{"formula": "orthorhombic ZnInAsSe₃", "sg": "Pmn2₁", "case": "neutral Se monovacancy, Se-rich", "xc": "ML-r2SCAN meta-GGA", "formation energy [eV]": 1.84}
{"formula": "orthorhombic ordered CaZn₀.₇₅Cd₀.₂₅PtO₄", "sg": "Cmmm", "xc": "ML-r2SCAN+U", "predicted band gap [eV]": 1.51}
{"formula": "Si₀.₀₉₃₇₅Ge₀.₉₀₆₂₅/GaAs₀.₈₇₅P₀.₁₂₅ interface, pseudomorphic on Si₀.₅Ge₀.₅(110)", "xc": "ML-HSE06 + spin-orbit coupling", "remark": "this method failed a lab check", "electron barrier from the first layer into the second [eV]": 0.14}
{"formula": "tetragonal Al₂BiSb", "sg": "I-42d", "xc": "ML-r2SCAN meta-GGA", "electronic permittivity": 12.3}
{"formula": "cubic ReRu₃Si₄", "sg": "Im-3m", "xc": "ML-r2SCAN meta-GGA", "phonon-limited resistivity at 300 K [μΩ cm]": 8.1}
{"formula": "solid solution of cadmium in aluminum at a temperature of 600 K", "xc": "ML-r2SCAN meta-GGA", "free energy of segregation to grain boundaries [eV]": -0.38}
{"formula": "Hf–B–Lu–Ti–O glass (14.2 at.% Hf, 13.5 at.% B, 5.5 at.% Lu, 3.3 at.% Ti and 63.5 at.% O)", "xc": "ML-r2SCAN+rVV10", "remark": "a learned potential made the glass", "formation energy [eV/atom]": -3.31}
{"formula": "rhombohedral ordered Rb₁.₅Li₀.₅CrO₄", "sg": "R3", "xc": "ML-HSE06 hybrid DFT", "predicted band gap [eV]": 4.50}
{"formula": "GeSiAsSeS glass (atomic ratio Ge:Si:As:Se:S = 52:7:7:22:12)", "xc": "an ML model of a learned potential", "density [g/cm³]": 4.30}
{"formula": "monoclinic FeIrGa₂", "sg": "Pc", "xc": "ML-r2SCAN meta-GGA", "shear modulus [GPa]": 58}
{"formula": "La2HfPt3Ge4", "sg": "P-4m2", "xc": "ML-r2SCAN meta-GGA", "shear modulus [GPa]": 43.5}
{"formula": "triclinic VAg₃TeW₆S₁₈", "sg": "P-1", "xc": "ML-r2SCAN and r2SCAN+rVV10", "electronic permittivity": 9.3}